Q: What does ML-DFT (r2SCAN) give for Eu1 Sc2 Se4 (I-42d, No. 122)?
A: The effective mass of conduction electrons within the a–b plane is 1.11 m₀.

Task: estimate the ML-r²SCAN+rVV10 result for Ag2 Ho1 Te4 Y1 (P-3m1, No. 164).
Answer: effective mass of conduction electrons within the a–b plane 0.52 m₀

Q: What does ML-r²SCAN+rVV10 give for Cl9 Cs3 Li2 Th1 (P-3m1, No. 164)?
A: The effective mass of conduction electrons within the a–b plane is 12.4 m₀.

Q: What does ML-r²SCAN+rVV10 give for I2 K1 Na1 (R-3m, No. 166)?
A: The effective mass of conduction electrons within the a–b plane is 0.30 m₀.

Q: What does ML-DFT (r2SCAN) give for K1 Li2 O4 Sb1 (I-42m, No. 121)?
A: The effective mass of conduction electrons within the a–b plane is 0.55 m₀.

Q: What does ML-r²SCAN+rVV10 give for C12H30ClKBr6O6 (R-3)?
A: The effective mass of conduction electrons within the a–b plane is 3.4 m₀.

Q: What does ML-r²SCAN+rVV10 give for At3 Bi2 Br6 Cs3 (P-3m1, No. 164)?
A: The effective mass of conduction electrons within the a–b plane is 0.32 m₀.

Task: estimate the ML-r²SCAN+rVV10 result for Mg1 Sc2 Te4 (R-3m, No. 166).
Answer: effective mass of conduction electrons within the a–b plane 0.57 m₀

Q: What does ML-DFT (r2SCAN) give for potassium hexafluorotechnetate(IV) (P-31m, No. 162)?
A: The effective mass of conduction electrons within the a–b plane is 28.2 m₀.

Q: What does ML-r²SCAN+U give for F6 Na1 Rb1 Th1 (P-31c, No. 163)?
A: The effective mass of conduction electrons within the a–b plane is 1.38 m₀.

Q: What does ML-r²SCAN+rVV10 give for H6 Li1 Np1 Rb1 (P-31c, No. 163)?
A: The effective mass of conduction electrons within the a–b plane is 6.5 m₀.

Q: What does ML-DFT (r2SCAN) give for B4 Be1 H20 N4 Rb2 (I41/a, No. 88)?
A: The effective mass of conduction electrons within the a–b plane is 0.93 m₀.

Q: What does ML-DFT (r2SCAN) give for Cs2GaHF4 (P4/mmm)?
A: The effective mass of conduction electrons within the a–b plane is 0.71 m₀.

Q: What does ML-DFT (r2SCAN) give for Cs2 O8 P2 Sn1 (P-3, No. 147)?
A: The effective mass of conduction electrons within the a–b plane is 0.61 m₀.

Q: What does ML-DFT (r2SCAN) give for Ca1 La2 O6 Te1 (R3, No. 146)?
A: The effective mass of conduction electrons within the a–b plane is 2.04 m₀.

Task: estimate the ML-r²SCAN+rVV10 result for Fe1 Lu2 Se4 (I-4, No. 82).
Answer: effective mass of conduction electrons within the a–b plane 5.1 m₀